TiAl(101) on Y2SiO5(001) (X2 oxyorthosilicate structure) / ML-r2SCAN+rVV10 (remark: this method failed a lab check) / work of separation 1.32 J/m²
hexagonal Ca₄Nb₂O₉ (No. 176) / ML-r²SCAN / static dielectric constant 15.3
tetragonal Li₄UO₅ (No. 87), O monovacancy (V_O), growth conditions most conducive to defect formation / ML-r2SCAN with HSE06 band edges (remark: further charges may be stable) / formation energy with Fermi level in mid gap 0.56 eV
trigonal V₈NiPd₃Pt₃₆ (No. 157) / ML-r²SCAN / bulk modulus 253 GPa